Approximate values from a learned model for real and hypothetical materials (not first-principles results)

Be5Mg2O7 (space group C2, No. 5)
functional: ML-HSE06
estimated Eg: 7.3 eV

Sn3MnCa2Te6 (space group C2/c, No. 15)
functional: ML-r2SCAN+rVV10
estimated Eg: 0.9 eV